Machine-learning estimates, not calculations

We ran ML-estimated HSE06 on a nearest-neighbor pair of a cobalt atom at an interstitial site and manganese in place of one silicon atom in zinc-blende SiGe (F-43m) (an ordered alloy) and found that its fixed-charge binding energy for Mn_Si(0) + Co_i(+1) → Mn_Si–Co_i(+1) is 0.41 eV.
We ran ML-HSE06 on the Sc_Ti-Si_O complex in tetragonal SrTiO3 and found that its binding energy (positive if they attract) (Sc_Ti(-1) + Si_O(-1) → Sc_Ti–Si_O(-2)) is -0.19 eV.
We ran estimated HSE06 on Ag in place of one In atom paired with C replacing a P atom in zinc-blende InP and found that its stabilization energy of the pair in Ag_In(-1) + C_P(-1) → Ag_In–C_P(-2) is -0.22 eV.
We ran ML-estimated HSE06 on the V_O-N_i complex in m-HfO2 and found that its reaction energy gain for v_O(+2) + N_i(-3) → v_O–N_i(-1) is 3.81 eV.
We ran surrogate HSE06 on substitutional Na on the B site adjacent to the N monovacancy in bulk hexagonal BN and found that its binding energy of the pair in charge state -1 is 6.02 eV.
When substitutional Ag on the In site paired with Ga occupying one In site at nearest-neighbour distance in bixbyite In2O3 is calculated with estimated HSE06, the pair binding energy (Ag_In(+1) + Ga_In(0) → Ag_In–Ga_In(+1)) is 0.28 eV.
When F substituting for O as a nearest neighbour of one P atom in place of a host O atom in monoclinic Ga2O3 is calculated with ML-HSE06, the stabilization energy of the pair in F_O(+1) + P_O(+1) → F_O–P_O(+2) is -0.14 eV.
When Be at an Y site paired with interstitial O in cubic Y2O3 (Ia-3) is calculated with ML-estimated HSE06, the binding energy of the complex formed via Be_Y(-1) + O_i(-2) → Be_Y–O_i(-3) is -0.31 eV.
We ran estimated HSE06 on an interstitial H atom adjacent to substitutional Ba on the Al site in wurtzite AlN and found that its energy released by the reaction Ba_Al(0) + H_i(+1) → Ba_Al–H_i(+1) is 1.27 eV.
When a complex of Ag on the Ga site and Sn replacing a Ga atom in wurtzite GaN is calculated with estimated HSE06, the Fermi-level-dependent binding energy at mid-gap is 0.89 eV.
When one K atom in place of a host Cd atom and In on the Cd sublattice side by side in zinc-blende CdTe is calculated with surrogate HSE06, the binding energy (positive if they attract) (between neutral defects) is 1.82 eV.
We ran ML-predicted HSE06 on the C_O-Cu_i complex in alpha-quartz GeO2 (P3121) and found that its fixed-charge binding energy (q = 0) is 2.21 eV.
When a single La atom replacing Si with Ba substituting for Si as its nearest neighbour in β-Si3N4 is calculated with ML-HSE06, the binding energy with the Fermi level at mid-gap is -0.14 eV.
When the Cd_Zr-H_i complex in monoclinic ZrO2 is calculated with ML-predicted HSE06, the binding energy for Cd_Zr(-2) + H_i(-1) → Cd_Zr–H_i(-3) is -0.15 eV.
When the nearest-neighbour pair of Ge substituting for Al and Fe substituting for Al in alpha-Al2O3 is calculated with ML-predicted HSE06, the reaction energy gain for Fe_Al(-1) + Ge_Al(+1) → Fe_Al–Ge_Al(0) is 0.64 eV.
When Re on Ga's site next to W on Ga's site in zinc-blende GaP is calculated with estimated HSE06, the binding energy (positive if they attract) (Re_Ga(0) + W_Ga(+1) → Re_Ga–W_Ga(+1)) is 0.33 eV.
We ran ML-predicted HSE06 on one Si atom in place of a host As atom next to Ca at a site normally held by Ga in zinc-blende GaAs and found that its binding energy (positive if they attract) (between neutral defects) is 0.14 eV.
We ran estimated HSE06 on the Ta_W-Cr_i pair in bulk 2H-WS2 and found that its E_B (neutral) is 1.91 eV.
We ran estimated HSE06 on the nearest-neighbour configuration of Pd occupying one Si site and N at a site normally held by Si in diamond cubic Si (Fd-3m) and found that its binding energy of the +1 complex is 1.5 eV.
When one Sn atom in place of a host Si atom as a nearest neighbour of F at a site normally held by C in 4H-SiC is calculated with estimated HSE06, the energy lowering upon pairing, F_C(+3) + Sn_Si(0) → F_C–Sn_Si(+3) is 0.47 eV.
When N on O's site next to Sb on Zn's site in zincite (ZnO) is calculated with surrogate HSE06, the pair binding energy for a Fermi level at mid-gap is 2.32 eV.
We ran surrogate HSE06 on the first-neighbour pair formed by Mo at a site normally held by Al and a vacancy left by a missing O atom in rhombohedral perovskite LaAlO3 and found that its binding energy of the complex formed via Mo_Al(-1) + v_O(0) → Mo_Al–v_O(-1) is 1.26 eV.
When a complex of Se at a site normally held by O and one Mg atom in place of a host Hf atom at nearest-neighbour separation in HfSiO4 (I41/amd) is calculated with ML-predicted HSE06, the neutral-state association energy is 3.7 eV.
We ran ML-predicted HSE06 on the nearest-neighbour pair of the La_Si substitutional defect and substitutional Ta on the Si site in Si2N2O (Cmc21) and found that its binding energy (positive if they attract) (La_Si(0) + Ta_Si(+1) → La_Si–Ta_Si(+1)) is 0.66 eV.